Surrogate-model predictions

{"compound": "low quartz (SiO2)", "system": "nearest-neighbor pair of germanium on the silicon site and cadmium replacing a silicon atom", "method": "ML-HSE06", "binding energy in the neutral charge state [eV]": 0.27}
{"compound": "4H-SiC", "space_group": "P63mc", "system": "B_C-Cl_i complex", "method": "ML-HSE06", "complex binding energy with E_F at the conduction band's bottom [eV]": 0.01}
{"compound": "beta-Si3N4", "system": "Ga on N's site next to Y on Si's site", "method": "ML-estimated HSE06", "binding energy in the neutral charge state [eV]": 2.52}
{"compound": "diamond-cubic Ge", "system": "single Ga atom replacing Ge in the first coordination shell of a single Sb atom replacing Ge", "method": "surrogate HSE06", "binding energy for all-neutral constituents [eV]": 1.19}
{"compound": "wurtzite AlN", "system": "La_Al-Li_Al pair", "method": "ML-HSE06", "pair binding energy at total charge +1 [eV]": 1.44}
{"compound": "tetragonal SrTiO3", "system": "Fe-on-Ti substitution immediately neighbouring the Zn-on-Ti substitution", "method": "estimated HSE06", "binding energy (positive if they attract) (Fe_Ti(+1) + Zn_Ti(-1) → Fe_Ti–Zn_Ti(0)) [eV]": 0.31}
{"compound": "silicon", "system": "interstitial Li atom next to a single Cu interstitial", "method": "estimated HSE06", "binding energy of the pair in charge state 0 [eV]": 0.41}
{"compound": "alpha-Al2O3", "space_group": "R-3c", "system": "complex of a single B atom replacing Al and substitutional C on the O site at nearest-neighbour separation", "method": "estimated HSE06", "binding energy (positive if they attract) (B_Al(0) + C_O(+3) → B_Al–C_O(+3)) [eV]": 2.69}
{"compound": "monoclinic ZrO2", "system": "single In atom replacing Zr immediately neighbouring one Ni atom in an interstitial position", "method": "ML-HSE06", "binding energy (positive if they attract) (Fermi level at mid-gap) [eV]": 0.53}
{"compound": "rutile TiO2", "system": "Ga_Ti-La_Ti pair", "method": "estimated HSE06", "binding energy (positive if they attract) (Ga_Ti(-1) + La_Ti(-1) → Ga_Ti–La_Ti(-2)) [eV]": 0.06}
{"compound": "zinc-blende ZnS", "system": "Si replacing a S atom beside substitutional C on the Zn sublattice", "method": "ML-predicted HSE06", "binding energy, neutral complex from neutral partners [eV]": 3.09}
{"compound": "Hf0.5Zr0.5O2 in hafnia's polar orthorhombic form, with Hf and Zr in alternate (001) planes", "system": "1NN complex of an interstitial N atom with substitutional Na on the Hf site", "method": "ML-estimated HSE06", "energy released by the reaction Na_Hf(-2) + N_i(+2) → Na_Hf–N_i(0) [eV]": 2.52}
{"compound": "zinc-blende AlAs", "system": "Ge on Al's site next to Si on Al's site", "method": "surrogate HSE06", "binding energy in the neutral charge state [eV]": -0.14}
{"compound": "quartz-type GeO2", "system": "complex of one S atom in place of a host O atom and interstitial Co at nearest-neighbour separation", "method": "ML-estimated HSE06", "binding energy (positive if they attract) (S_O(0) + Co_i(+1) → S_O–Co_i(+1)) [eV]": 0.2}
{"compound": "monoclinic HfO2", "system": "extra Cu atom between lattice sites adjacent to a single Na interstitial", "method": "ML-estimated HSE06", "binding energy (positive if they attract) (Fermi level at the host's own trapped hole's level) [eV]": -0.42}
{"compound": "wurtzite GaN", "system": "Hf_Ga-H_i complex", "method": "ML-predicted HSE06", "binding energy (positive if they attract) (Hf_Ga(+1) + H_i(-1) → Hf_Ga–H_i(0)) [eV]": 1.19}
{"compound": "InGaZnO₄ (indium gallium zinc oxide)", "space_group": "No. 10", "system": "interstitial vanadium atom neighboring an In vacancy defect, alloy with ordered site occupancy", "method": "surrogate hybrid DFT (HSE06)", "binding energy (positive if they attract) (v_In(-3) + vanadium_i(+3) → v_In–vanadium_i(0)) [eV]": 5.26}
{"compound": "bixbyite In2O3", "space_group": "Ia-3", "system": "hafnium replacing an indium atom beside calcium in place of one indium atom", "method": "surrogate HSE06", "reaction energy gain for Ca_In(0) + Hf_In(+1) → Ca_In–Hf_In(+1) [eV]": 0.25}
{"compound": "zinc-blende InP", "system": "nearest-neighbor pair of an extra, interstitial carbon atom and substitutional strontium on the indium sublattice", "method": "surrogate HSE06", "binding energy (positive if they attract) (between neutral defects) [eV]": 1.48}
{"compound": "wurtzite ZnO", "system": "P_Zn-Y_Zn pair", "method": "ML-HSE06", "binding energy (Fermi level at the conduction band's bottom) [eV]": -0.12}
{"compound": "β-Ga2O3", "system": "substitutional Ca on the Ga sublattice next to a Si_Ga substitution", "method": "surrogate HSE06", "complex binding energy for total charge 0 [eV]": 0.56}
{"compound": "sphalerite-type CdTe", "system": "complex of a Cd atom occupying a Te site and Si substituting for Cd", "method": "surrogate HSE06", "binding energy (positive if they attract) (Cd_Te(+2) + Si_Cd(+2) → Cd_Te–Si_Cd(+4)) [eV]": -0.95}
{"compound": "rhombohedral perovskite LaAlO3", "system": "Co atom at an interstitial site next to an extra, interstitial Fe atom", "method": "ML-predicted HSE06", "binding energy (positive if they attract) (Co_i(+3) + Fe_i(+4) → Co_i–Fe_i(+7)) [eV]": -1.46}
{"compound": "zinc-blende GaAs", "space_group": "F-43m", "system": "complex of Se at an As site and a Co atom at an interstitial site", "method": "ML-predicted HSE06", "reaction energy gain for Se_As(+1) + Co_i(+1) → Se_As–Co_i(+2) [eV]": -0.38}